Approximate values: calculated results with some random noise added.

Question: For an oxygen divacancy (V<sub>O</sub>–V<sub>O</sub>) in hexagonal lanthanum(III) oxide (P-3m1, no. 164), what is the (+/0) level relative to the valence band maximum in approximate PBE0? Answer: 5.12 eV.
Q: What is the approximate DFT (r2SCAN) energy of segregation to the interface from within Si<sub>0.5</sub>Ge<sub>0.5</sub> for Mg substituting for Ge or Si at the interface between Si<sub>0.5</sub>Ge<sub>0.5</sub> and the Ge(001) substrate (1.55×10¹⁴ per cm²) (remark: the alloy is an ordered stand-in)? A: -0.40 eV.
Approximate DFT (r2SCAN) | H migration by the interstitial mechanism in Ti (P63/mmc, hcp) | 3D migration energy barrier E<sub>m</sub> | about 0.80 eV
With exchange and correlation described by approximate DFT (r2SCAN), the relative energy of the most stable configuration found at 4.98 Å separation (q = +2, closest pair set to zero) for titanium incorporated on the hafnium sublattice next to an oxygen vacancy (Ti<sub>Hf</sub>–V<sub>O</sub>) in m-hafnium dioxide is about 0.3 eV.
According to approximate DFT (r2SCAN), the 3D migration energy barrier E<sub>m</sub> for Sn<sub>i</sub> migration in cuprite dicopper oxide (charge state 0) (remark: The lowest form's or the saddle's largest moves, in the smaller cell and then in HSE06, add up to over 0.8 Å, so HSE06's value is less sure) equals 1.0 eV.
Note on the Ge<sub>0.875</sub>Si<sub>0.125</sub>/GaAs heterojunction on GaAs(110) (remark: this method failed a lab check: barrier for electrons): CBO (GaAs − Si<sub>0.125</sub>Ge<sub>0.875</sub>) with approximate HSE06+SOC is 0.01 eV.
The approximate r²SCAN (VASP, relaxed, datasets: semicore) number for the change in electron Schottky barrier height of Ga for Si in plane 1 (site 2, with 1 Ti, 1 Ge and 3 Si as neighbours) at a contact of amorphous Ti0.50(Si,Ge)0.50 on Si0.5Ge0.5, wide sample 9 is 0.02 eV.
The pairing energy (positive means attraction) for neutral defects for aluminum incorporated on the hafnium sublattice next to lanthanum incorporated on the zirconium sublattice (Al<sub>Hf</sub>–La<sub>Zr</sub>) in hafnium zirconate (Pc, no. 7, an ordered alloy) (remark: Al_Hf–La_Zr(0) can rearrange into a lower defect; the host may rearrange around Al_Hf–La_Zr(0); Al_Hf–La_Zr can rearrange into a lower defect), according to approximate hybrid DFT (HSE06), is about 1.0 eV.
System: the nitrogen–vacancy pair moving on the oxygen sublattice in θ-aluminium oxide (charge state -1) (remark: At the highest saddle the closed shell isn't the lowest electronic state); functional: approximate DFT (r2SCAN); migration barrier E<sub>m</sub> in the [0 1 0] direction: about 4.74 eV.
The approximate hybrid DFT (HSE06) data give the (+/0) level's depth below the conduction band minimum for Li on Ga's site next to Ti on Ga's site in β-Ga2O3 (C2/m) as 2.7 eV.
Here the pairing energy (positive means attraction) for neutral defects for Ca on Al's site next to Hf on Al's site in wurtzite AlN (P63mc) is given by approximate hybrid DFT (HSE06) as about 4.8 eV.
The value we adopt for the approximate hybrid DFT (HSE06) metastable (0/-) level relative to the valence band maximum of lanthanum incorporated on the zirconium sublattice next to hydrogen in an interstitial position (La<sub>Zr</sub>–H<sub>i</sub>) in hafnium zirconate (Pc, no. 7, an ordered alloy) is about 5.68 eV.
Note that the approximate hybrid DFT (HSE06) partition energy E<sub>part</sub> (in In<sub>0.25</sub>Ga<sub>0.75</sub>N − in GaN) for Fe in place of Ga or In at the interface of In0.25Ga0.75N on GaN(0001) (2.85×10¹⁴ per cm²) (remark: a nearly equal site gives another shift) is about 0.0 eV.
